Properties predicted by machine learning for possibly hypothetical materials:

Within ML-DD-r2SCANH with spin-orbit coupling, Rb2ThCl6 [P21/c] is found to have an estimated E_g of 8.62 eV.